Estimated by a model fitted to DFT

Formula	Space group	System	Functional	Result
bixbyite In2O3	-	W on interstitial sites [+4]	surrogate HSE06	migration energy 1.69 eV
GaP	-	-4 state of Ca_Ga–V_Ga pair, zinc-blende	estimated r2SCAN	long-range migration barrier 2.22 eV
TaC	Fm-3m	silicon hopping via vacancies, rock-salt, on C's site, paired with a vacancy of C	ML-r2SCAN	hopping barrier for long-range diffusion 4.04 eV
SiGe	F-43m	Mn_int^+2, ordered zinc-blende	ML-estimated r2SCAN	migration energy 0.72 eV
ZrO2	P42/nmc	Cr_i(+3), tetragonal	surrogate HSE06	activation energy for migration 2.4 eV
4H-SiC	-	vacancy-mediated As_C (V_C partner) with charge -2	ML-predicted r2SCAN	migration barrier 3.32 eV
Al2O3	-	interstitially diffusing Ta [+3], θ-phase	ML-predicted r2SCAN	migration barrier 1.62 eV
ZnTe	-	interstitial Fe atoms, q = +3, zinc-blende	surrogate HSE06	hopping barrier for long-range diffusion 0.83 eV
Y3Al5O12	-	Cr interstitial [+1], garnet	estimated r2SCAN	migration enthalpy 0.64 eV
ZnS	F-43m	Mo interstitial in the 0 charge state, zinc-blende	surrogate HSE06	diffusion barrier 1.11 eV
wurtzite GaN	-	interstitial Ba atoms [+2]	ML-r2SCAN	diffusion barrier 1.18 eV
ZnO	P63mc	+3 state of mobile interstitial Fe, wurtzite	ML-estimated HSE06	kinetic barrier to long-range diffusion 0.92 eV